Estimated by a model fitted to DFT

surrogate r²SCAN+rVV10 predicts that CaO(001) covered by Pb(001) (remark: this method failed a lab check: a work of adhesion's change between two substrates) has a separation work of 0.43 J m⁻².
surrogate r²SCAN+rVV10 gives cubic SrN2O6(100) on tetragonal Sr2TiO4(001) an ideal work of separation (W_sep) of 0.44 J m⁻².
surrogate r²SCAN+rVV10 predicts that rhombohedral CaCN2(01-12) on monoclinic Sr2B2O5(101) has an ideal work of separation (W_sep) of 0.74 J m⁻².
surrogate r²SCAN+rVV10 predicts that P6/mmm LaCu2(10-10) on R-3m RbNdSe2(10-14) (remark: this method failed a lab check: work of separation) has an ideal work of separation (W_sep) of 1.09 J m⁻².